Predictions of a model fitted to DFT.

[ML-r2SCAN] ScMo₂N₃ (C2/m): estimated E_gap = 0.0 eV